Output of a DFT surrogate for real and hypothetical materials (not calculations):

When amorphous Al51Si41La8 oxynitride with 35% N is calculated with ML-r²SCAN (remark: a learned potential made the glass), the ΔE_form is -2.39 eV per atom.
We ran ML-r²SCAN on amorphous Si51Ta35Y14 oxynitride with 37% N (remark: a learned potential made the glass) and found that its ΔE_form is -2.27 eV per atom.
When amorphous La₀.₆₄Si₀.₃₆OxNy (N/(N+O) = 0.05) is calculated with ML-r²SCAN (remark: a learned potential made the glass), the ΔE_form is -3.36 eV per atom.
We ran ML-r2SCAN+D3 on amorphous Ga₆₇Se₈Si₂₅ (remark: a learned potential made the glass) and found that its ΔE_form is -0.40 eV per atom.
We ran ML-r2SCAN+D3 on amorphous As₂₃Se₃₆Si₁₃Te₂₈ (remark: a learned potential made the glass) and found that its ΔE_form is -0.08 eV per atom.
We ran ML-r²SCAN on amorphous Y₀.₄₅Sr₀.₃₃Si₀.₂₂O₁.₄₄₅ (remark: a learned potential made the glass) and found that its ΔE_form is -3.41 eV per atom.
We ran ML-r²SCAN on amorphous Si₀.₆₁Al₀.₂₃Y₀.₀₉Ti₀.₀₇OxNy (N/(N+O) = 0.28) (remark: a learned potential made the glass) and found that its ΔE_form is -2.47 eV per atom.
We ran ML-r²SCAN on amorphous Si₀.₄₈Sr₀.₃₂Ti₀.₁₆Ta₀.₀₄O₁.₇ (remark: a learned potential made the glass) and found that its ΔE_form is -3.13 eV per atom.
When amorphous S77Ta23 oxynitride with 36% N is calculated with ML-r²SCAN (remark: a learned potential made the glass), the ΔE_form is -1.66 eV per atom.
When amorphous As₂₈Ge₄₃Se₂₅Si₄ is calculated with ML-r2SCAN+D3 (remark: a learned potential made the glass), the ΔE_form is -0.02 eV per atom.
When amorphous As₁₃Se₇₉Te₈ is calculated with ML-r2SCAN+D3 (remark: a learned potential made the glass), the ΔE_form is 0.06 eV per atom.
We ran ML-r2SCAN+D3 on amorphous S₂₇Se₇₃ (remark: a learned potential made the glass) and found that its ΔE_form is 0.08 eV per atom.